However they are worded, all statements below give machine-learned estimates of the named method's results, not calculations or measurements. Some random noise has been added.

In ML-r2SCAN+rVV10, the work of adhesion (energy per area to part the interface into relaxed surfaces, leaving the impurity where the energy is lower) associated with the In (101)/TaN (110) (rock salt structure) stack with 4.6 atoms/nm² of B between the layers (remark: this method has passed no lab check, and failed one on pairs that react) is 1.91 J m-2.
Here the work of separation (relaxed, with the impurity staying on whichever surface gives the lower energy) for CaF2 (111) (fluorite structure) coated with Co (0001), with 5.2e14 atoms/cm² of H at the boundary (remark: not checked against measurements) is given by ML-r²SCAN as 0.3 J m-2.
When the Ir (111)/B-terminated TiB2 (0001) (aluminium diboride structure) boundary decorated with an amount of S equivalent to 0.67 ML (remark: not checked against measurements) is treated with ML-r²SCAN, the film-substrate work of separation (including relaxation, with the impurity remaining on the surface where it is more stable) is 0.3 J m-2.
When VB (111) (CrB structure) covered first with 0.69 ML of C and then with Re (0001) (remark: not checked against measurements) is treated with ML-r²SCAN, the work of separation (relaxed, with the impurity staying on whichever surface gives the lower energy) is 4.2 J m-2.
Next is the Ag (111)/Ti-terminated Ti5Si3 (0001) (Mn5Si3 structure) boundary decorated with Cl at a dose of 4.2e14 cm^-2 (remark: not checked against measurements), where ML-r²SCAN puts the relaxed work of separation at 0.2 J m-2.
The table lists the ML-r2SCAN+rVV10 impurity-modified work of separation for an interface holding H at 4.9 atoms per nm² between Zn (0001) and TaB (111) (CrB structure) (remark: this method has passed no lab check, and failed one on pairs that react) as 1.9 J m-2.
For the interfacial work of separation for Ru (0001)/Si-terminated La2SiO5 (010) (X1 oxyorthosilicate structure) with O at a coverage of 0.10 ML between film and substrate (remark: not checked against measurements), the ML-r²SCAN value is 0.6 J m-2.
Going by ML-r2SCAN+rVV10, the relaxed work of separation (impurity left on the energetically preferred surface) for In (101) on TaN (10-10) (tungsten carbide structure) with 8.9e14 N atoms per square centimetre between them (remark: this method has passed no lab check, and failed one on pairs that react) should be about 1.10 J m-2.
Next is a layer of Rh (001) on a substrate of HfO2 (001) (tetragonal zirconia structure) with 3/4 ML of O sandwiched between them (remark: this method failed a lab check: a work of adhesion's change between two substrates), where ML-r2SCAN+rVV10 puts the relaxed interfacial work of separation at 1.0 J m-2.
Going by ML-r²SCAN, the relaxed interfacial work of separation for MgO (001) (rock salt structure) coated with Cu3Au (111), with a sheet density of 5.3e14 Mn atoms per cm² at the boundary (remark: not checked against measurements) should be about 1.1 J m-2.
For a film of Sc (0001) on MgAl2O4 (001) (spinel structure) with C impurities at 1.2e15 cm⁻² at the interface (remark: not checked against measurements), the work of separation after relaxation at the ML-r²SCAN level of theory is about 0.7 J m-2.
ML-r2SCAN+rVV10 | the Au (001)/HfO2 (-111) (baddeleyite structure) junction incorporating 9.2e14 H atoms per square centimetre (remark: this method failed a lab check: a work of adhesion's change between two substrates) | film-substrate work of separation (including relaxation, with the impurity remaining on the surface where it is more stable) | about 0.9 J m-2
The ML-r²SCAN number for the relaxed separation work of the CuPd (110)/ZnGa2O4 (001) (spinel structure) junction incorporating C at 2.9 atoms per nm² (remark: not checked against measurements) is 1.2 J m-2.
If you need the relaxed separation energy per unit area for the Au (001)/CoSi (110) (FeSi structure) interface after the addition of 7.4e14 atoms/cm² of S (remark: not checked against measurements), ML-r²SCAN gives about 0.4 J m-2.
If you need the impurity-modified work of separation for the Bi (0001)/RuB2 (110) (ruthenium diboride structure) interface after the addition of N impurities at 7.6e14 cm⁻² (remark: not checked against measurements), ML-r²SCAN gives about 0.3 J m-2.
The short answer is that the ML-r2SCAN+rVV10 work of separation (relaxed, with the impurity staying on whichever surface gives the lower energy) for Tl (0001) deposited over 1/4 ML of B on CoSi (001) (FeSi structure) (remark: this method has passed no lab check, and failed one on pairs that react) is 1.6 J m-2.
Next is the Ru (0001)/MgGa2O4 (001) (spinel structure) junction incorporating 9.4 atoms/nm² of Cr (remark: this method failed a lab check: a work of adhesion's change between two substrates), where ML-r2SCAN+rVV10 puts the relaxed separation work (lower of the values for leaving the impurity on the film or on the substrate) at 2.32 J m-2.
In the ML-r²SCAN description of Pd (111) on RuO2 (110) (rutile structure) with S impurities at 1.1e15 cm⁻² where the two meet (remark: not checked against measurements), the film-substrate work of separation (including relaxation, with the impurity remaining on the surface where it is more stable) is 0.53 J m-2.
